Rough figures, taken from calculations and perturbed at random

baddeleyite-type HfO2, Y_Hf substitutional defect paired with substitutional C on the O site at nearest-neighbour distance; approximate HSE06; ε(+2/0) referenced to the valence band edge 3.28 eV